thallium vanadium oxide Tl$_3$VO$_4$ [P6$_3$]; ML-r2SCAN+rVV10; estimated band gap: 2.8 eV